Estimated by a model fitted to DFT

We ran ML-r²SCAN+rVV10 on Cu2ZnGeS4(001) on GeAsSe(001) and found that its interfacial work of separation is 0.5 J/m^2. We ran ML-r²SCAN+rVV10 on the Ca(001)–zircon-structured ZrSiO4(101) interface (remark: this method failed a lab check: a work of adhesion's change between two substrates) and found that its interfacial work of separation is 1.7 J/m^2. When ScAs(100) on HfW2(111) is calculated with ML-r²SCAN+rVV10, the interfacial work of separation is 3 J/m^2. We ran ML-r²SCAN+rVV10 on CaO(100) on InTaO4(010) and found that its interfacial work of separation is 0.9 J/m^2. We ran ML-r²SCAN+rVV10 on P42/n Hf3Ge(100) on I4/mcm Mo2B(001) and found that its interfacial work of separation is 4.3 J/m^2. We ran ML-r²SCAN+rVV10 on Fm-3m NbN(100) on R-3m CuGaO2(01-12) (remark: this method failed a lab check: work of separation) and found that its interfacial work of separation is 1.8 J/m^2. We ran ML-r²SCAN+rVV10 on P63/mmc Er(10-11) on Fm-3m Al(110) and found that its interfacial work of separation is 2.6 J/m^2. We ran ML-r²SCAN+rVV10 on CuGaO2(01-12) on GaP(110) and found that its interfacial work of separation is 0.5 J/m^2. We ran ML-r²SCAN+rVV10 on P63/mmc Sr(0001) on R-3m RbLaS2(10-11) (remark: this method failed a lab check: work of separation) and found that its interfacial work of separation is 0.5 J/m^2. When InN(0001)B on Sb2Te2Se(0001) is calculated with ML-r²SCAN+rVV10, the interfacial work of separation is 0.5 J/m^2. When NbAs(103) on NbRu(111) is calculated with ML-r²SCAN+rVV10, the interfacial work of separation is 3.4 J/m^2. We ran ML-r²SCAN+rVV10 on C2/c Ba2ZnO3(001) on F-43m CuCl(110) and found that its interfacial work of separation is 1 J/m^2. We ran ML-r²SCAN+rVV10 on TbHg(100) on Sr3V2O8(01-12) (remark: this method failed a lab check: work of separation) and found that its interfacial work of separation is 1.5 J/m^2. When the Be(0001)–Pb-terminated tetragonal perovskite-structured PbTiO3(100) interface is calculated with ML-r²SCAN+rVV10 (remark: this method failed a lab check: a work of adhesion's change between two substrates), the interfacial work of separation is 0.6 J/m^2. We ran ML-r²SCAN+rVV10 on YGe(001) on HoHg(111) and found that its interfacial work of separation is 1.9 J/m^2. When TmAu(100) on BaSnF6(01-12) is calculated with ML-r²SCAN+rVV10 (remark: this method failed a lab check: work of separation), the interfacial work of separation is 3.2 J/m^2. We ran ML-r²SCAN+rVV10 on GaBO3(10-11) on RuSi(100) and found that its interfacial work of separation is 1.4 J/m^2. When Pm-3m Sr3SnO(100) on Pnma Ru2Si(001) is calculated with ML-r²SCAN+rVV10, the interfacial work of separation is 2.1 J/m^2. We ran ML-r²SCAN+rVV10 on Ti8C5(01-12) on TiO(20-1) and found that its interfacial work of separation is 2.2 J/m^2. We ran ML-r²SCAN+rVV10 on LaGa2(0001) on ZrS(001) and found that its interfacial work of separation is 1.6 J/m^2. We ran ML-r²SCAN+rVV10 on Cu3Au(100) on Zr3AlN(021) and found that its interfacial work of separation is 3.8 J/m^2. We ran ML-r²SCAN+rVV10 on Fd-3m LaMg2(100) on Fm-3m LaS(100) and found that its interfacial work of separation is 1 J/m^2. We ran ML-r²SCAN+rVV10 on the La(001)–rock salt-structured KCl(110) interface (remark: this method failed a lab check: a work of adhesion's change between two substrates) and found that its interfacial work of separation is 0.6 J/m^2. We ran ML-r²SCAN+rVV10 on Im-3m Fe(110) on Cmcm Nb2B3(010) and found that its interfacial work of separation is 4.5 J/m^2. When YAg(111) on TlBiTe2(0001) is calculated with ML-r²SCAN+rVV10 (remark: this method failed a lab check: work of separation), the interfacial work of separation is 1.9 J/m^2. When Ti6Ge5(010) on SnSe(010) (Cmcm) is calculated with ML-r²SCAN+rVV10 (remark: this method failed a lab check: work of separation), the interfacial work of separation is 1.1 J/m^2. We ran ML-r²SCAN+rVV10 on Pm-3m VIr3(100) on Fdd2 TiP2S6(100) (remark: this method failed a lab check: work of separation) and found that its interfacial work of separation is 2.5 J/m^2. When the Ce(111)–Si-terminated A15-structured Mo3Si(110) interface is calculated with ML-r²SCAN+rVV10 (remark: this method has passed no lab check, and failed one on pairs that react), the interfacial work of separation is 3.3 J/m^2. We ran ML-r²SCAN+rVV10 on WC(10-10) on RbTbSe2(0001) (remark: this method failed a lab check: work of separation) and found that its interfacial work of separation is 0.4 J/m^2. When the Ir(001)–TaN-terminated ε-Fe2N-structured Ta2N(−12−11) interface is calculated with ML-r²SCAN+rVV10 (remark: this method has passed no lab check, and failed one on pairs that react), the interfacial work of separation is 6 J/m^2. We ran ML-r²SCAN+rVV10 on Pm-3m MgAu(110) on Pnma GeSe(100) (remark: this method failed a lab check: work of separation) and found that its interfacial work of separation is 0.9 J/m^2. We ran ML-r²SCAN+rVV10 on rhombohedral Al2O3(0001) on CdAs2(100) and found that its interfacial work of separation is 1 J/m^2.